P212121 GeF2(101) on Pnma ScAlO3(110), fit 2 by ML-r2SCAN+rVV10 (remark: this method failed a lab check) -> work of separation 1.39 J/m²
(120)-oriented orthorhombic ZnFe$_2$O$_4$ surface [Imma] by ML-r2SCAN+U -> ionization energy 5.60 eV
Hf$_2$Ni contact to AlN(000$\bar{1}$) by ML-r²SCAN -> interface energy 1.45 J/m²
monoclinic HgTeS$_3$ [P2$_1$/c] by ML-r2SCAN+rVV10 -> electron effective mass 0.74 electron masses